A fitted model's guesses (not calculations):

ML-r2SCAN+rVV10 gives CuInF5 [C2/c] a mean electron effective mass of 12 electron masses.
ML-r2SCAN+rVV10 gives Fm-3m rubidium hydride (110) on a P21/c tricalcium tungstate (001) substrate (remark: this method failed a lab check) a work of separation of 1.0 J/m².
ML-DFT (r2SCAN) gives LaCu2Al3 [Cmcm] a plasma energy in r2SCAN of 2.8 eV.
ML-DFT (r2SCAN) gives YPt4GaAl2 [R-3m] a shear modulus of 52 GPa.